Estimates, from a fitted model

# ML-estimated thermal conductivity [W/(m K)]; ML-estimated Hill shear modulus [GPa]
Ho₁.₉₈Co₀.₀₂O₃ (holmium cobalt oxide) = 7.3 68
Fe₁.₂₅Sc₀.₇₅Se₃ (iron scandium selenide) (R3̄c, No. 167) = 2.28 23
InGaF = 21.0 19
In₀.₄₆Ga₀.₅₄N (indium gallium nitride) = 40.2 80
Ca5P3O12I = 1.85 41
LaAlS₃ (lanthanum aluminum sulfide) = 1.66 37
Gd2Zr2MnO9 = 1.87 80
intermetallic EuIn₇Ga₂ = 15.7 18
Cd₈Sn₃Ge (cadmium tin germanide) = 22.6 19
Cs₂Eu₂Sb₂O₇ = 1.94 22
intermetallic RbMnCu = 9.7 9
Ca3Y2B6O15 = 3.64 56
CuSbS₃ = 1.33 20
Al₀.₃In₀.₇Sb (aluminum indium antimonide) (F4̄3m, No. 216) = 5.4 25
SbRuRh = 7.8 67
BaAg₂GeTe₄ = 0.52 13
LiY₀.₉₉Er₀.₀₁F₄ (lithium yttrium erbium fluoride) = 5.6 35
GeNiAs = 18.8 59
LiAlS₂ (lithium aluminum sulfide) = 10.4 23
SiNi₀.₀₅C₀.₉₅ = 74 150
Ca₀.₇₅Cu₀.₂₅TePdO₆ = 4.64 48
ZnAl₂SiS₆ = 1.82 26
BaYCuF7 = 1.42 29
ZnSn₀.₉₈Si₀.₀₂As₂ = 4.65 34